Calculated results with some random noise added

zinc-blende SiGe [F-43m], nearest-neighbor pair of a V_Si vacancy and a B atom occupying a Si site, an ordered alloy by approximate HSE06 (remark: B_Si–v_Si(-3) can rearrange into a lower defect; B_Si–v_Si can rearrange into a lower defect; B_Si(-1) can rearrange into a lower defect) -> energy lowering upon pairing, B_Si(-1) + v_Si(-2) → B_Si–v_Si(-3) -0.23 eV